* Ir$_2$S$_{12}$Y$_5$ (C2/m), Ir_Y + Y_Ir antisite pair, charge: 0: ML-r²SCAN formation energy of a pair of neighbouring anti-site defects 2.3 eV
* Au$_6$Sc$_5$Zr(014) (Immm): ML-r²SCAN adsorption energy E$_{ads}$ of O at the r2SCAN level -2.8 eV
* Al$_3$Ga$_3$N$_8$Sc$_2$ (P1): ML-HSE06 estimated VBM–CBM gap 4.4 eV
* VIr on CdSe(000-1): ML-r²SCAN areal energy density of the interface 1.1 J/m2
* InGaAs (In content 31.25%)/InP heterojunction grown on InP(110): ML-HSE06 + SOC (remark: this method failed a lab check) E$_v$(In$_{0.3125}$Ga$_{0.6875}$As) - E$_v$(InP) 0.5 eV
* CaTe (Fm-3m), temperature: 300: ML-r²SCAN κ$_L$ (avg., isotopically pure, 300 K, r2SCAN-BTE) 12 W/m-K
* BaO$_{11}$TiV$_2$Y$_2$ (C2/c): ML-r²SCAN static k value 16
* AuB$_2$W (Amm2): ML-r2SCAN, quasi-harmonic to first order r2SCAN-calculated average linear thermal expansivity at T = 300 K 7 ppm/K